Estimates, from a fitted model

For each compound: ML-estimated band gap energy [eV]; ML-estimated formation enthalpy [eV atom⁻¹]; ML-estimated Debye temperature [kelvin]
Bi2CdMg4Te8 = 0.8 -0.64 181
ZnGa2GeSe2 = 1.5 -0.55 277
CsPH1.4Br0.6O4 = 5.8 -1.94 224
ZrNa2N2 = 2.3 -1.01 526
Sn15Te3H14 = 1.4 0.07 165
In3RbK2Se6 = 2.5 -1.05 167
Sr0.04Ca0.96AgAs = 0.50 -0.82 271
Na3AlSi2 = 1.0 -0.12 334
Pr1.3Lu0.7SeO2 = 3.3 -3.46 324
CuPd1.28Pt0.72Se4 = 0.35 -0.31 209
BaS0.06Se0.94 = 3.4 -2.33 207
GaAs0.99N0.01 (space group F-43m) = 1.3 -0.40 342
ZrSr3Si2O9 = 6.1 -3.50 498
Tm0.8Lu1.2Si2O7 = 7.1 -3.56 479
SrTi0.99Sn0.01O3 = 3.2 -3.46 515
Pb0.71Sr0.29Zr0.475Ti0.525O3 (space group Pm-3m) = 3.3 -2.86 359
ordered Sr0.5Ba0.5S = 4.0 -2.41 274
Sm1.4Tl0.6SeO2 = 1.9 -2.70 264
Ag2Ga4Se7 = 1.9 -0.61 216
NP (space group R3m) = 3.0 -0.04 529
O0.62S0.38 = 3.6 -1.11 207
AgSc3Gd2SrS9 = 1.9 -2.04 300
Cu3In2S2Cl8 = 2.3 -0.91 188
Ba(ZnN)2 = 1.4 -0.46 364
NaSrTeF = 3.6 -2.47 242
ErY7O12 = 5.6 -3.94 472
Sm2IBrO2 = 4.5 -3.13 214
Ni2VGaTe3O12 = 2.8 -1.51 371
CsSc0.9S1.1O6 = 5.6 -2.37 341
Ga2SiSnS6 = 2.4 -0.78 250
GeN0.95Cd0.05O3 = 4.1 -0.82 291
Co3In1.94Al0.06S2 = 0.44 -0.39 342